Compound & Theory & Interfacial energy [J/m²] \\
\hline
Rh$_{2}$Sn/AlGaAs$_{2}$(110) interface & ML-DFT-r2SCAN & 0.46 \\
ErPt$_{3}$/zinc oxide (000-1) interface & ML-DFT-r2SCAN & -0.20 \\